According to ML-r2SCAN+rVV10, glassy boron (mass density 3.394 g cm⁻³) (remark: a learned potential made the glass; the potential biases the coordination) has a mean number of nearest neighbours of 5.8.
According to ML-r²SCAN, amorphous Ni81Si8N6Cu5 (remark: a learned potential made the glass) has a mean number of nearest neighbours of 11.8.
At the ML-r2SCAN+rVV10 level, glassy S-Se-Ge-Te (27 at.% Se, 22 at.% Ge and 14 at.% Te, balance S) (remark: a learned potential made the glass) shows a mean number of nearest neighbours of 2.4.
At the ML-r²SCAN level, amorphous Ni41B42Si17 (remark: a learned potential made the glass) shows a mean number of nearest neighbours of 10.1.
According to ML-r2SCAN+rVV10, glassy Se-Sb-Ge (8 at.% Sb and 4 at.% Ge, balance Se) (remark: a learned potential made the glass) has a mean number of nearest neighbours of 2.2.
According to ML-r²SCAN, melt-quenched amorphous Cu-Mo (36 at.% Mo, balance Cu) (remark: a learned potential made the glass) has a mean number of nearest neighbours of 12.4.
According to ML-r2SCAN+rVV10, glassy H-C-Al (42 at.% C and 10 at.% Al, balance H, mass density 2.378 g cm⁻³) (remark: a learned potential made the glass; the potential biases the coordination) has a mean number of nearest neighbours of 4.1.
At the ML-r2SCAN+rVV10 level, glassy Te-Hf (38 at.% Hf, balance Te) (remark: a learned potential made the glass) shows a mean number of nearest neighbours of 5.7.
According to ML-r2SCAN+rVV10, glassy Te-Al-Ge (12 at.% Al and 10 at.% Ge, balance Te) (remark: a learned potential made the glass) has a mean number of nearest neighbours of 2.7.
At the ML-r²SCAN level, glassy Ca-Zr-N (16 at.% Zr and 16 at.% N, balance Ca) (remark: a learned potential made the glass) shows a mean number of nearest neighbours of 11.5.
According to ML-r2SCAN+rVV10, glassy Ge-S-Te (28 at.% S and 25 at.% Te, balance Ge) (remark: a learned potential made the glass) has a mean number of nearest neighbours of 2.9.
At the ML-r²SCAN level, glassy B-Ni-Fe (31 at.% Ni and 17 at.% Fe, balance B) (remark: a learned potential made the glass) shows a mean number of nearest neighbours of 10.8.
At the ML-r²SCAN level, amorphous Pd70Zr11Si19 (remark: a learned potential made the glass) shows a mean number of nearest neighbours of 11.3.
At the ML-r2SCAN+rVV10 level, glassy Bi-S-Sb-Ag (42 at.% S, 9 at.% Sb and 5 at.% Ag, balance Bi) (remark: a learned potential made the glass) shows a mean number of nearest neighbours of 3.7.
At the ML-r2SCAN+rVV10 level, glassy Te-Zn-Ga (21 at.% Zn and 19 at.% Ga, balance Te) (remark: a learned potential made the glass) shows a mean number of nearest neighbours of 3.3.
At the ML-r²SCAN level, melt-quenched amorphous Fe-Ta-W-B (22 at.% Ta, 18 at.% W and 10 at.% B, balance Fe) (remark: a learned potential made the glass) shows a mean number of nearest neighbours of 12.3.